These calculated values have been blurred a little, so none is exact.

According to approximate r²SCAN, the migration barrier (in all three dimensions) for Fe hopping between interstitial positions in AlAs (aluminum arsenide) (+1 charge state, unpaired electrons: 3) equals about 0.64 eV.
Approximate HSE06 | Cu hopping between interstitial positions in ordered ferroelectric Hf0.5Zr0.5O2 (+2 charge state, unpaired electrons: 1) | migration barrier (along [1 0 0]) | about 2.14 eV
Q: What is the approximate HSE06 migration barrier (in all three dimensions) for H hopping between interstitial positions in fluorite-type calcium fluoride (+1 charge state)? A: 0.7 eV.
We report the approximate r²SCAN migration barrier (in all three dimensions) for Ru hopping between interstitial positions in InP (indium phosphide) (neutral, unpaired electrons: 2) as about 0.03 eV.
Question: For He migration by the interstitial mechanism in Ag (Fm-3m, fcc), what is the migration barrier (in all three dimensions) in approximate r²SCAN? Answer: about 0.4 eV.
In this work, the migration barrier (within the (0 0 1) plane) for Mg migration by the interstitial mechanism in La2O3 (P-3m1, hexagonal, charge +2) (remark: The lowest form's or the saddle's largest moves, in the smaller cell and then in HSE06, add up to over 0.8 Å, so HSE06's value is less sure) at the approximate HSE06 level is 0.49 eV.
The approximate r²SCAN value of the migration barrier (in all three dimensions) for K hopping between interstitial positions in bixbyite indium(III) oxide (+1 charge state) is about 1.6 eV.
For Pd migration by the interstitial mechanism in CaF2 (Fm-3m, fluorite-type, charge +2, unpaired electrons: 2) (remark: r2SCAN's barrier changed by -0.37 eV from the smaller supercell to the larger, so it may not be converged in the cell's size), we find the approximate HSE06 migration barrier (in all three dimensions) to be 2.19 eV.
For the migration barrier (within the (0 0 1) plane) of Cr migration by the interstitial mechanism in WS2 (P63/mmc, bulk 2H, charge +1, unpaired electrons: 5), approximate HSE06 yields about 0.31 eV.
Applied to vacancy-mediated Ga diffusion on the Zn sublattice in ZnSe (zinc selenide) (-1 charge state), approximate r²SCAN gives the migration barrier (in all three dimensions) as about 2.05 eV.
The approximate r²SCAN migration barrier (in all three dimensions) for vacancy-mediated In diffusion on the Zn sublattice in ZnSe (zinc selenide) (-1 charge state) is 1.80 eV.
Note on Hf hopping between interstitial positions in bixbyite indium(III) oxide (+4 charge state) (remark: In r2SCAN a form with the displaced host atom further from the guest, or the host further rearranged, lies up to 0.9 eV below the lowest compact form): migration barrier (in all three dimensions) with approximate r²SCAN is about 2.0 eV.
The entry for Ru hopping between interstitial positions in rutile titanium dioxide (+4 charge state, unpaired electrons: 2) (remark: r2SCAN's barrier changed by -0.53 eV from the smaller supercell to the larger, so it may not be converged in the cell's size) records the approximate r²SCAN migration barrier (within the (0 0 1) plane) as 1.82 eV.
